Approximate values: calculated results with some random noise added.

The short answer is that the approximate r2SCAN (VASP, relaxed) segregation energy from the bulk for the Sb-for-Si substitution in layer 5 of a-Ti0.50(Si,Ge)0.50/Si0.5Ge0.5 interface sample 4 (site 1, NN: 1 Ge + 3 Si) is about -0.36 eV.
The segregation energy from the bulk that approximate r2SCAN (VASP, relaxed) assigns to substitutional P on Si site 1 (2 Ti and 3 Si neighbors) in layer 1 of the a-Ti0.50(Si,Ge)0.50/Si0.5Ge0.5 interface (sample 16) is -1.4 eV.
For the segregation energy from the bulk of substitutional Ga on Si site 4 (2 Co and 3 Si neighbors) in layer 2 of the a-Co0.50Si0.50/Si interface (sample 1), approximate HSE06 (Ansatz, unrelaxed, k points: 2) yields about -0.66 eV.
At the approximate HSE06 + SOC level, the segregation energy from the bulk for a-Ti0.50Si0.50/Si interface model 11 with P_Si in plane 5 (site 1, 4 Si in the first shell) is about -0.26 eV.
Here the segregation energy from the bulk for sample 21 of the Sb-doped a-Ti0.50(Si,Ge)0.50-on-Si0.5Ge0.5 contact (dopant on Ge site 2, plane 1, adjacent to 1 Ti and 3 Ge) is given by approximate r2SCAN (VASP, relaxed, spin orbit: False) as about -0.99 eV.
For the segregation energy from the bulk for B for Si in plane 4 (site 4, with 4 Si as neighbours) at a contact of amorphous Ti0.50Si0.50 on Si, sample 1, the approximate r2SCAN (Ansatz, unrelaxed) value is -0.71 eV.
